Output of a DFT surrogate for materials that may not exist

Task: estimate the ML-G0W0 with spin-orbit coupling result for Cs2SnF6 (cesium hexafluorostannate) (P1, triclinic).
Answer: predicted E_gap 10.16 eV